Estimated by a model fitted to DFT

{"formula": "monoclinic ZrO2", "case": "complex of one Ba atom in place of a host Zr atom and Ga substituting for Zr at nearest-neighbour separation", "xc": "ML-predicted HSE06", "binding energy (positive if they attract) (between neutral defects) [eV]": 1.72}
{"formula": "4H-SiC", "case": "Sn substituting for Si beside Al in place of one Si atom", "xc": "surrogate HSE06", "binding energy for E_F pinned at mid-gap [eV]": -0.04}
{"formula": "monoclinic HfO2", "case": "As on O's site next to Mn on Hf's site", "xc": "ML-predicted HSE06", "remark": "shallow levels aren't counted", "position of the 0/-2 level above the VBM [eV]": 2.99}
{"formula": "Si", "sg": "Fd-3m", "case": "Li migration by the vacancy mechanism, diamond-cubic, on Si's site, paired with a vacancy of Si, charge -1", "xc": "estimated r2SCAN", "migration enthalpy [eV]": 1.7}
{"formula": "wurtzite AlN", "sg": "P63mc", "case": "nearest-neighbor pair of Sr replacing an Al atom and Be replacing an Al atom", "xc": "ML-estimated HSE06", "remark": "shallow levels aren't counted", "ε(+1/0) above the valence band maximum [eV]": 0.73}
{"formula": "bixbyite In2O3", "case": "Ca substituting for In directly beside the Ti_In substitutional defect", "xc": "ML-estimated HSE06", "remark": "shallow levels aren't counted", "+1/0 level relative to the VBM [eV]": 0.37}
{"formula": "α-Al2O3", "case": "Fe on Al's site next to interstitial Na", "xc": "estimated HSE06", "remark": "shallow levels aren't counted", "-1/-2 level below the conduction band minimum [eV]": 0.08}
{"formula": "β-Ga2O3", "case": "nearest-neighbour configuration of the Hf-on-Ga substitution and one Mo atom in place of a host Ga atom", "xc": "ML-predicted HSE06", "binding energy (attraction positive) for Hf_Ga(+1) + Mo_Ga(+1) → Hf_Ga–Mo_Ga(+2) [eV]": -0.32}
{"formula": "2H-WS2", "case": "Fe_W substitutional defect directly beside the Y_W substitutional defect", "xc": "ML-predicted HSE06", "binding energy of the neutral pair [eV]": 0.42}
{"formula": "low quartz (SiO2)", "case": "interstitial oxygen beside arsenic at an oxygen site", "xc": "ML-HSE06", "stabilization energy of the pair in As_O(0) + O_i(0) → As_O–O_i(0) [eV]": 3.85}